Within ML-r2SCAN+rVV10, amorphous Si73Fe18Ta9 oxynitride with 36% N (remark: a learned potential made the glass) is found to have a Young's modulus of 121 GPa. Within ML-r2SCAN+rVV10, amorphous Ni51B49 oxide (remark: a learned potential made the glass) is found to have a Young's modulus of 73 GPa. a-Co59Si15B18Cr8 was studied in ML-DFT (r2SCAN) (remark: a learned potential made the glass; the modulus is about 15% above a fully relaxed glass's), where its Young's modulus equals 189 GPa. melt-quenched amorphous 75.8ZnO–12.4Al2O3–11.8In2O3 (mol%) was studied in ML-r2SCAN+rVV10 (remark: a learned potential made the glass), where its Young's modulus equals 101 GPa. melt-quenched amorphous 85.7SiO2–8.6B2O3–5.7Li2O (mol%) was studied in ML-r2SCAN+rVV10 (remark: a learned potential made the glass), where its Young's modulus equals 59 GPa. Within ML-r2SCAN+rVV10, melt-quenched amorphous Al25As15Te60 (remark: a learned potential made the glass) is found to have a Young's modulus of 24.1 GPa. amorphous Si62Ba21B17 oxide was studied in ML-r2SCAN+rVV10 (remark: a learned potential made the glass), where its Young's modulus equals 48.9 GPa. Within ML-r2SCAN+rVV10, amorphous Si56Lu39Al5 oxide (remark: a learned potential made the glass) is found to have a Young's modulus of 86 GPa. amorphous Ga58Ge29P13 oxide was studied in ML-r2SCAN+rVV10 (remark: a learned potential made the glass), where its Young's modulus equals 78 GPa. Within ML-r2SCAN+rVV10, melt-quenched amorphous 61.2ZnO–29.5MgO–9.3In2O3 (mol%) (remark: a learned potential made the glass) is found to have a Young's modulus of 102 GPa. amorphous As13Te37S50 was studied in ML-r2SCAN+rVV10 (remark: a learned potential made the glass), where its Young's modulus equals 16.1 GPa. Within ML-r2SCAN+rVV10, melt-quenched amorphous Si0.51Y0.26Al0.23O1.343N0.275 (remark: a learned potential made the glass) is found to have a Young's modulus of 112 GPa. amorphous Bi48Te33Si13Ga6 oxide was studied in ML-r2SCAN+rVV10 (remark: a learned potential made the glass), where its Young's modulus equals 46.7 GPa. Within ML-r2SCAN+rVV10, melt-quenched amorphous 43.9Ta2O5–43La2O3–13.1HfO2 (mol%) (remark: a learned potential made the glass) is found to have a Young's modulus of 89 GPa. Within ML-r2SCAN+rVV10, amorphous Zr76Sr18Sc6 oxynitride with 33% N (remark: a learned potential made the glass) is found to have a Young's modulus of 119 GPa. Within ML-r2SCAN+rVV10, melt-quenched amorphous Sr0.96Al0.04O0.542N0.318 (remark: a learned potential made the glass) is found to have a Young's modulus of 44.5 GPa.